Rough figures, taken from calculations and perturbed at random.

This section concerns sample 4 of the contact of amorphous Ni$_{0.50}$Si$_{0.50}$ on silicon with Si replaced by Sn at plane 4, site 3 (4 Si neighbours), whose energy change on segregation from the bulk in approximate r2SCAN (VASP, unrelaxed, k points: 4, spin orbit: False) is -0.12 eV.
At the approximate r2SCAN (VASP, relaxed) level, the energy change on segregation from the bulk for sample 2 of the contact of amorphous Ti$_{0.33}$Si$_{0.67}$ on silicon with Si replaced by S at plane 1, site 1 (4 Si neighbours) is about -1.91 eV.
With approximate r2SCAN (VASP, relaxed), the energy change on segregation from the bulk for Sb for Si in plane 4 (site 4, with 4 Si as neighbours) at a contact of amorphous Ti0.50Si0.50 on Si, sample 1 is about -0.1 eV.
We consider B for Si in plane 1 (site 1, with 1 Ti and 4 Si as neighbours) at a contact of amorphous Ti0.50Si0.50 on Si, sample 4, for which the approximate HSE06 + spin-orbit coupling energy change on segregation from the bulk is -0.8 eV.
Entry for the In dopant occupying Si site 1 in layer 3 of an amorphous Ti$_{0.62}$(Si,Ge)0.38 contact to Si$_{0.5}$Ge$_{0.5}$ (2 Ge and 2 Si nearest neighbors, sample 1): approximate HSE06 + spin-orbit coupling energy change on segregation from the bulk = -0.6 eV.
Property: energy change on segregation from the bulk; system: the Ga dopant occupying the Ge position surrounded by 4 Ti and 2 Si within amorphous Ti$_{0.33}$(Si,Ge)0.67 in contact with Si$_{0.5}$Ge$_{0.5}$ (site 3 of sample 3); approximate HSE06 + spin-orbit coupling value: about -0.29 eV.
As for Sb for Si in plane 1 (site 1, with 1 Co and 3 Si as neighbours) at a contact of amorphous Co0.50Si0.50 on Si, sample 2, the energy change on segregation from the bulk with approximate HSE06 + spin-orbit coupling comes out at about -1.23 eV.
This section concerns Sb for Ge in plane 4 (site 6, with 2 Ge and 2 Si as neighbours) at a contact of amorphous Ti0.50(Si,Ge)0.50 on Si0.5Ge0.5, wide sample 6, whose energy change on segregation from the bulk in approximate r2SCAN (VASP, relaxed) is about -0.6 eV.
Q: What is the approximate r2SCAN (VASP, relaxed, cells: 2) energy change on segregation from the bulk for B_Si in the film at the a-Ti$_{0.50}$(Si,Ge)0.50/Si$_{0.5}$Ge$_{0.5}$ interface (sample 4, site 4, neighbors: 3 Ti, 2 Ge, 2 Si)? A: about -0.50 eV.
Next is sample 2 of the junction between Si$_{0.5}$Ge$_{0.5}$ and amorphous Ti$_{0.33}$(Si,Ge)0.67 with As in place of Ge (atomic layer 1, site 3, first coordination shell: 1 Ti, 2 Ge, 1 Si), where approximate HSE06 + spin-orbit coupling puts the energy change on segregation from the bulk at about -1.1 eV.
According to approximate HSE06 + spin-orbit coupling, the energy change on segregation from the bulk for the S dopant occupying Si site 1 in layer 1 of an amorphous Ti$_{0.50}$(Si,Ge)0.50 contact to Si$_{0.5}$Ge$_{0.5}$ (2 Ge and 2 Si nearest neighbors, sample 11) equals -1.7 eV.
The short answer is that the approximate r2SCAN (VASP, relaxed) energy change on segregation from the bulk for the Al-doped a-Ti$_{0.50}$Si$_{0.50}$/Si contact (sample 1, dopant on Si site 7 in the film, coordination 6 Ti + 2 Si) is -1.0 eV.
The energy change on segregation from the bulk obtained with approximate r2SCAN (VASP, relaxed) for the P dopant occupying Si site 2 in layer 3 of an amorphous Ti$_{0.50}$(Si,Ge)0.50 contact to Si$_{0.5}$Ge$_{0.5}$ (2 Ge and 2 Si nearest neighbors, sample 9) is -0.3 eV.
In the approximate r2SCAN (VASP, relaxed, spin orbit: False) description of Sb substituting for Ge at the contact between amorphous Ti$_{0.50}$(Si,Ge)0.50 and Si$_{0.5}$Ge$_{0.5}$ (sample 15, atomic layer 2, site 4, coordinated by 4 Ge), the energy change on segregation from the bulk is about -1.1 eV.
For the energy change on segregation from the bulk for the gallium impurity occupying germanium site 5 in plane 2, surrounded by 3 Ge and 1 Si, at an amorphous Ti$_{0.50}$(Si,Ge)0.50 contact on Si$_{0.5}$Ge$_{0.5}$ (wide sample 9), the approximate r2SCAN (VASP, relaxed) value is -0.4 eV.
The approximate r2SCAN (VASP, relaxed) data give the energy change on segregation from the bulk for the Sb-doped a-Ti$_{0.62}$(Si,Ge)0.38/Si$_{0.5}$Ge$_{0.5}$ interface (sample 2, dopant on Si site 3 in layer 2, coordination 1 Ti + 2 Ge + 2 Si) as -1.49 eV.
Using approximate HSE06 + spin-orbit coupling, we find that the energy change on segregation from the bulk for the C-doped a-Ti$_{0.50}$Si$_{0.50}$/Si contact (sample 3, dopant on Si site 2 in the film, coordination 4 Ti + 4 Si) is -0.1 eV.
With exchange and correlation described by approximate r2SCAN (VASP, relaxed), the energy change on segregation from the bulk for Se for Ge in the film (site 3, with 4 Ti, 2 Ge and 1 Si as neighbours) at a contact of amorphous Ti0.50(Si,Ge)0.50 on Si0.5Ge0.5, sample 4 is -2.40 eV.
